Estimates from a network trained on simulations for possibly hypothetical materials (not first-principles results)

Calculations on glassy Ga0.39Si0.17Te0.44 with ML-r2SCAN with HSE06's shift (remark: a learned potential made the glass; this method failed a lab check) yield an estimated optical band gap Eg from the Tauc plot of 1.06 eV.
With ML-r2SCAN+U, with HSE06's ε∞, we obtain for MnMgTi2O6 (C2/c) a static εr of 12.3.
Calculations on TlLiGe7(110) (P-43m) with ML-r²SCAN yield a surface energy per unit area of 0.75 J/m².
Calculations on glassy In0.45Ga0.36Zn0.19O1.41 with ML-r2SCAN+rVV10 (remark: a learned potential made the glass) yield a mass density of 6.12 g/cm3.
With ML-r²SCAN, we obtain for Zr7Ni6Se14 (P1) a modulus of elasticity in shear of 43.5 GPa.
With ML-r²SCAN, we obtain for TaLa3O7 (Cmcm) a modulus of elasticity in shear of 73 GPa.
With ML-r²SCAN, we obtain for ZnMg2O3 (Immm) (remark: without LO-TO splitting) a highest-frequency Γ mode without LO–TO splitting of 535 cm⁻¹.
With ML-r²SCAN, we obtain for VNi3 on a Si (001) substrate, with Ti segregated at the interface an interfacial energy of -0.10 J/m².
With ML-r²SCAN, we obtain for Ir2BeSr (R-3m) a modulus of elasticity in shear of 40.3 GPa.
With ML-HSE06, we obtain for Gd at the Ca position (Gd(Ca)) in CaAs2Se4 (R-3m) (remark: further charges may be stable; 4f levels left out) a donor level (+/0) above Ev of 1.18 eV.
With ML-r2SCAN+rVV10 with HSE06 band edges, we obtain for tetragonal LaCuOS (102) on cubic GaAs (111)A, coincidence cell 3 a valence band offset (LaCuOS relative to GaAs) of -0.86 eV.
Calculations on glassy Ge0.31Sb0.29Se0.37S0.03 with ML-r2SCAN with HSE06's shift (remark: a learned potential made the glass; this method failed a lab check) yield an estimated optical band gap Eg from the Tauc plot of 0.58 eV.